# Predictions of a model fitted to DFT for known or invented materials (not simulated directly)

* Pb3Sr gate on a-Al2O3: ML-DFT (r2SCAN) (remark: a learned potential made the glass; this method failed a lab check) effective work function 3.48 eV
* orthorhombic CuRuZr [Pnma], (101) slab: ML-DFT (r2SCAN) vacuum work function 3.91 eV